A fitted model's guesses for possibly hypothetical materials

ML-r2SCAN predicts that V solute in hcp Co at 550 K has a free energy change per solute atom on segregation from the bulk to grain boundaries of -0.16 eV. ML-r2SCAN gives Ge-doped W at 500 K a free energy change per solute atom on segregation from the bulk to grain boundaries of -1.52 eV. ML-r2SCAN gives Sn-doped Cu at 850 K a free energy change per solute atom on segregation from the bulk to grain boundaries of -0.60 eV. ML-r2SCAN predicts that Li-doped Cu at 900 K has a free energy change per solute atom on segregation from the bulk to grain boundaries of -0.23 eV. ML-r2SCAN predicts that Sn in Ag at 400 K has a free energy change per solute atom on segregation from the bulk to grain boundaries of -0.17 eV. ML-r2SCAN predicts that Ti-doped Ni at 400 K has a free energy change per solute atom on segregation from the bulk to grain boundaries of -0.44 eV. ML-r2SCAN predicts that La-doped Ti at 750 K has a free energy change per solute atom on segregation from the bulk to grain boundaries of -0.42 eV. ML-r2SCAN gives Mn-doped Ag at 600 K a free energy change per solute atom on segregation from the bulk to grain boundaries of -0.01 eV. ML-r2SCAN gives Zn-doped Al at 400 K a free energy change per solute atom on segregation from the bulk to grain boundaries of -0.16 eV. ML-r2SCAN predicts that Be-doped Ni at 750 K has a free energy change per solute atom on segregation from the bulk to grain boundaries of -0.38 eV. ML-r2SCAN gives Li in Al at 450 K a free energy change per solute atom on segregation from the bulk to grain boundaries of -0.23 eV. ML-r2SCAN predicts that Ru-doped Rh at 500 K has a free energy change per solute atom on segregation from the bulk to grain boundaries of -0.10 eV.